Machine-learning estimates, not calculations

We ran ML-estimated DFT (r2SCAN) on W migration by the vacancy mechanism in CdTe [F-43m] (zinc-blende, on Cd's site, paired with a vacancy of Cd, charge -1) and found that its migration barrier is 1.66 eV.

We ran ML-estimated hybrid DFT (HSE06) on interstitial Ga (Ga(i)) diffusion in BeO [P63mc, No. 186] (wurtzite, 3+ charge state) and found that its migration barrier is 1.41 eV.

When interstitial I (I(i)) diffusion in YF3 [Pnma, No. 62] (orthorhombic, 1- charge state) is calculated with ML-estimated DFT (r2SCAN), the migration barrier is 0.87 eV.

We ran surrogate hybrid DFT (HSE06) on V(Al)-mediated Re(Al) diffusion in Al2O3 [R-3c, No. 167] (corundum, 1+ charge state) and found that its migration barrier is 3.11 eV.

When interstitial As (As(i)) diffusion in HfO2 [Pca21, No. 29] (polar orthorhombic, 3+ charge state) is calculated with surrogate DFT (r2SCAN), the migration barrier is 2.15 eV.

We ran ML-estimated hybrid DFT (HSE06) on interstitial Be (Be(i)) diffusion in ZnSe (neutral charge state) and found that its migration barrier is 0.76 eV.

We ran estimated hybrid DFT (HSE06) on interstitial Mo (Mo(i)) diffusion in SiC [P63mc, No. 186] (4H, 2+ charge state) and found that its migration barrier is 3.19 eV.

When interstitial Sb (Sb(i)) diffusion in SiO2 [P3221, No. 154] (α-quartz, 5+ charge state) is calculated with ML-predicted DFT (r2SCAN), the migration barrier is 1.55 eV.

When V(Zr)-mediated Mo(Zr) diffusion in ZrO2 [P42/nmc, No. 137] (tetragonal, 2- charge state) is calculated with ML-estimated DFT (r2SCAN), the migration barrier is 3.35 eV.

We ran ML-estimated hybrid DFT (HSE06) on V(Sc)-mediated Ba(Sc) diffusion in Sc2O3 [Ia-3, No. 206] (bixbyite, 4- charge state) and found that its migration barrier is 2.75 eV.

We ran surrogate DFT (r2SCAN) on interstitial Mo (Mo(i)) diffusion in Ga2O3 [C2/m, No. 12] (β-phase, 3+ charge state) and found that its migration barrier is 1.38 eV.

We ran surrogate hybrid DFT (HSE06) on interstitial vanadium diffusion in GaP (2+ charge state) and found that its migration barrier is 1.5 eV.

We ran estimated DFT (r2SCAN) on interstitial S (S(i)) diffusion in SnO [P4/nmm, No. 129] (tetragonal, neutral charge state) and found that its migration barrier is 0.8 eV.

We ran ML-predicted DFT (r2SCAN) on V(Ni)-mediated Te(Ni) diffusion in NiSi [Pnma, No. 62] (orthorhombic) and found that its migration barrier is 2.48 eV.

When interstitial Cr (Cr(i)) diffusion in BAs [F-43m, No. 216] (zinc-blende, 1+ charge state) is calculated with ML-predicted DFT (r2SCAN), the migration barrier is 1.95 eV.

We ran ML-estimated DFT (r2SCAN) on interstitial Cd (Cd(i)) diffusion in ordered Hf0.5Zr0.5O2 [Pc, No. 7] (ordered ferroelectric, neutral charge state) and found that its migration barrier is 1.39 eV.